Estimated by a model fitted to DFT

cubic YIr2(110) on top of cubic Cr3Si(100) by surrogate r2SCAN+rVV10 => work of separation W_sep 4.54 J m⁻²
trigonal TiTe2(0001) on top of trigonal Co2AlSi2(01-11) by surrogate r2SCAN+rVV10 => work of separation W_sep 0.68 J m⁻²
orthorhombic BaSiO3(001) on top of trigonal Ag2BaS2(10-11) by surrogate r2SCAN+rVV10 => work of separation W_sep 0.5 J m⁻²
cubic YPt3(100) on top of cubic Ni(111) by surrogate r2SCAN+rVV10 => work of separation W_sep 3.97 J m⁻²
monoclinic Ta2Se3(10-1) on top of rhombohedral GaF3(01-12) by surrogate r2SCAN+rVV10 (remark: this method failed a lab check: work of separation) => work of separation W_sep 0.46 J m⁻²
trigonal CaCd2Sb2(01-11) on top of cubic C(111) by surrogate r2SCAN+rVV10 => work of separation W_sep 2.23 J m⁻²
tetragonal Mo2N(101) on top of hexagonal Ti3Al(0001) by surrogate r2SCAN+rVV10 => work of separation W_sep 4.46 J m⁻²
cubic PdCu3(110) on top of cubic CdS(110) by surrogate r2SCAN+rVV10 (remark: this method failed a lab check: work of separation) => work of separation W_sep 1.53 J m⁻²